A fitted model's guesses for possibly hypothetical materials (not calculations)

ML-r2SCAN+rVV10 run on PH4Br [P4/nmm, #129] finished: CBM effective mass = 0.51 m₀
ML-r2SCAN run on β-Ga2O3 (001)/MgAg interface finished: γ_int = -2.43 J m⁻²
ML-r2SCAN+rVV10 with HSE06 band edges run on orthorhombic CaTiO3 (010) covered by SnSe (010) [Cmcm] finished: band offset VBM(SnSe) − VBM(CaTiO3) = 3.02 eV
ML-r2SCAN+rVV10 with HSE06 band edges run on trigonal SiO2 (10-10) covered by tetragonal CdSiAs2 (110) finished: band offset VBM(CdSiAs2) − VBM(SiO2) = 3.71 eV
ML-r2SCAN+rVV10 run on CdGa2SiSb4 [I-42m, #121] finished: bulk modulus B = 54 GPa
ML-r2SCAN with HSE06 band edges run on CaBeS2 [I-42d], S on Ca's site (remark: further charges may be stable) finished: (1-/0) level relative to the valence band maximum = 1.81 eV
ML-r2SCAN+rVV10 run on SiO2-SrO-Al2O3 glass (molar ratio 81.5:12.7:5.8) (remark: a learned potential made the glass) finished: modulus of elasticity = 67 GPa
ML-r2SCAN with HSE06 band edges run on ZnGeO3 [R3c, #161], N_{O}, growth conditions giving the lowest defect formation energy (remark: further charges may be stable) finished: defect formation energy at mid-gap = 2.75 eV
ML-r2SCAN run on Rb5Fe2O12 [C2/m, #12], (11-1) surface plane finished: IP = 3.92 eV
ML-HSE06 with spin–orbit coupling run on junction between AlAs0.5625P0.4375 and Al0.25Ga0.75As grown on In0.375Al0.625As(001) (remark: this method failed a lab check) finished: band offset CBM(Al0.25Ga0.75As) − CBM(AlAs0.5625P0.4375) = 0.11 eV
ML-r2SCAN+U, without spin-orbit coupling, over all directions run on Se2NiMnO6 [C2/c, #15] finished: CBM effective mass = 3.5 m₀
ML-r2SCAN+rVV10 run on Rb2Tl2GeO4 [P21/m, #11], (001) surface plane finished: surface energy σ = 0.29 J m⁻²
ML-HSE06 run on Sr2CaTeO6 [P21/c, #14] finished: high-frequency relative permittivity = 3.30
ML-r2SCAN run on Ta3TiNbSb4O14 [Cm, #8] finished: shear modulus μ = 52 GPa
ML-HSE06 with spin–orbit coupling run on junction between In0.25Ga0.75P and GaAs0.4375P0.5625 grown on GaAs(001) (remark: this method failed a lab check) finished: band offset VBM(In0.25Ga0.75P) − VBM(GaAs0.4375P0.5625) = -0.22 eV
ML-HSE06 on a learned potential's paths run on BeAs2 [C2/c], Be migration by the vacancy mechanism, path: the easiest finished: activation barrier for hopping = 1.92 eV
ML-r2SCAN run on AgInGa4Se8 [C2, #5], (100) surface plane finished: surface energy σ = 0.43 J m⁻²
ML-r2SCAN with HSE06's shift run on amorphous Cu74Hf26 oxide (remark: a learned potential made the glass; this method failed a lab check) finished: estimated Tauc bandgap E_g = 3.60 eV
ML-HSE06 run on Ra2Hf2Bi5OsO16 [C2/m, #12] finished: estimated bandgap = 2.06 eV
ML-r2SCAN run on Sr3MgZrWO9 [P63mc, #186] finished: CBM effective mass = 1.57 m₀
ML-r2SCAN+rVV10 run on SrCa2BiAs [P4mm, #99] finished: bulk modulus B = 30.2 GPa
ML-r2SCAN run on c-BN (001)/Ag interface finished: γ_int = 5.07 J m⁻²
ML-r2SCAN run on La33InCu2Ir [P-3m1] finished: unscreened plasma frequency = 2.01 eV
ML-r2SCAN+rVV10 with HSE06 band edges run on 1L-PtTe2 on a Pt3Sn (111) electrode (remark: this method failed a lab check) finished: n-type barrier height = 0.86 eV